Estimated by a model fitted to DFT

{"compound": "lead(001) in contact with 4H-structured silicon carbide (10−10)", "method": "ML-predicted r²SCAN+rVV10", "remark": "this method failed its lab check", "work of separation [J/m²]": 1.71}
{"compound": "hexagonal gallium nitride (11-20) deposited on tetragonal BST50(100) [perovskite (110)]", "method": "ML-predicted r²SCAN+rVV10", "work of separation [J/m²]": 1.19}
{"compound": "orthorhombic Gd3NbO7(100) deposited on tetragonal copper aluminum diselenide (110)", "method": "ML-predicted r²SCAN+rVV10", "work of separation [J/m²]": 1.19}
{"compound": "gold(001) in contact with Al-ended Ti2AlN(0001)", "method": "ML-predicted r²SCAN+rVV10", "remark": "this method has passed no lab check, and failed one on pairs that react", "work of separation [J/m²]": 3.13}
{"compound": "orthorhombic AuSn4(001) deposited on orthorhombic silicon disulfide (010)", "method": "ML-predicted r²SCAN+rVV10", "remark": "this method failed a lab check: work of separation", "work of separation [J/m²]": 0.22}
{"compound": "tetragonal CoPt(001) deposited on tetragonal chromium dioxide (101)", "method": "ML-predicted r²SCAN+rVV10", "work of separation [J/m²]": 3.13}
{"compound": "titanium disilicide (001) [Fddd] deposited on rhombohedral RbLuO2(10-14)", "method": "ML-predicted r²SCAN+rVV10", "remark": "this method failed a lab check: work of separation", "work of separation [J/m²]": 0.81}
{"compound": "Pm-3m Po(100) on R-3 Y6WO12(10-11)", "method": "ML-predicted r²SCAN+rVV10", "remark": "this method failed a lab check: work of separation", "work of separation [J/m²]": 0.72}
{"compound": "P63/mmc WB2(0001) on Fm-3m HoS(100)", "method": "ML-predicted r²SCAN+rVV10", "work of separation [J/m²]": 2.56}
{"compound": "rhodium(111) in contact with Al-ended aluminum diboride (0001)", "method": "ML-predicted r²SCAN+rVV10", "remark": "this method has passed no lab check, and failed one on pairs that react", "work of separation [J/m²]": 5.14}
{"compound": "hexagonal magnesium(0001) deposited on orthorhombic calcium titanate (010)", "method": "ML-predicted r²SCAN+rVV10", "remark": "this method failed a lab check: work of separation", "work of separation [J/m²]": 1.18}
{"compound": "MAX-phase V2GaC(0001) deposited on AlB2-type yttrium disilicide (10-11)", "method": "ML-predicted r²SCAN+rVV10", "work of separation [J/m²]": 3.7}
{"compound": "tetragonal iron platinum (100) deposited on tetragonal zirconium trialuminide (001)", "method": "ML-predicted r²SCAN+rVV10", "work of separation [J/m²]": 4.16}
{"compound": "sodium(110) in contact with lanthanum indate (010)", "method": "ML-predicted r²SCAN+rVV10", "remark": "this method failed a lab check: a work of adhesion's change between two substrates", "work of separation [J/m²]": 2.48}
{"compound": "hexagonal molybdenum monocarbide (10-10) deposited on monoclinic zirconia(110)", "method": "ML-predicted r²SCAN+rVV10", "remark": "this method failed a lab check: work of separation", "work of separation [J/m²]": 1.27}
{"compound": "R-3m MoB2(10-11) on C2/m CoGe(110)", "method": "ML-predicted r²SCAN+rVV10", "work of separation [J/m²]": 4.31}
{"compound": "tetragonal iron platinum (101) deposited on tetragonal Na2HgO2(110)", "method": "ML-predicted r²SCAN+rVV10", "remark": "this method failed a lab check: work of separation", "work of separation [J/m²]": 1.51}
{"compound": "monoclinic lanthanum tantalate (001) deposited on mullite-type Bi2Al4O9(010)", "method": "ML-predicted r²SCAN+rVV10", "work of separation [J/m²]": 0.96}
{"compound": "rhombohedral RbLaO2(0001) deposited on orthorhombic barium zinc oxysulfide (110)", "method": "ML-predicted r²SCAN+rVV10", "work of separation [J/m²]": 0.43}
{"compound": "cubic titanium nitride (100) deposited on kesterite Cu2ZnGeTe4(100)", "method": "ML-predicted r²SCAN+rVV10", "remark": "this method failed a lab check: work of separation", "work of separation [J/m²]": 0.63}
{"compound": "hexagonal LaGa2(10-11) deposited on rhombohedral boron subarsenide (01-12)", "method": "ML-predicted r²SCAN+rVV10", "remark": "this method failed a lab check: work of separation", "work of separation [J/m²]": 2.16}
{"compound": "R32 Ni3Se2(10-11) on P21/c NdSe2(100)", "method": "ML-predicted r²SCAN+rVV10", "remark": "this method failed a lab check: work of separation", "work of separation [J/m²]": 1.11}
{"compound": "fcc copper(111) deposited on CsCl-type TbZn(100)", "method": "ML-predicted r²SCAN+rVV10", "work of separation [J/m²]": 3.02}
{"compound": "titanium disilicide (001) [Cmcm] deposited on hexagonal LaCu2(10-11)", "method": "ML-predicted r²SCAN+rVV10", "work of separation [J/m²]": 2.67}
{"compound": "tetragonal NbPd3(112) deposited on cubic silicon(111)", "method": "ML-predicted r²SCAN+rVV10", "remark": "this method failed a lab check: work of separation", "work of separation [J/m²]": 3.38}
{"compound": "hcp erbium(0001) deposited on trigonal IrGe4(0001)", "method": "ML-predicted r²SCAN+rVV10", "work of separation [J/m²]": 3.65}
{"compound": "Pm-3m PaIr3(110) on Pm-3m SrTl(110)", "method": "ML-predicted r²SCAN+rVV10", "work of separation [J/m²]": 3.43}
{"compound": "cubic Co2MnGa(100) deposited on B27-TiB(210)", "method": "ML-predicted r²SCAN+rVV10", "work of separation [J/m²]": 4.65}
{"compound": "cubic LaNi2(110) deposited on cubic barium stannate (100)", "method": "ML-predicted r²SCAN+rVV10", "remark": "this method failed a lab check: work of separation", "work of separation [J/m²]": 2.98}
{"compound": "hexagonal cobalt(0001) deposited on cubic gallium phosphide (111)A", "method": "ML-predicted r²SCAN+rVV10", "remark": "this method failed a lab check: work of separation", "work of separation [J/m²]": 2.7}
{"compound": "C2/m MgV2O6(001) on I41/a BaAu2O4(101)", "method": "ML-predicted r²SCAN+rVV10", "work of separation [J/m²]": 1.29}
{"compound": "tetragonal tin(100) deposited on monoclinic molybdenum dioxide (100)", "method": "ML-predicted r²SCAN+rVV10", "work of separation [J/m²]": 0.79}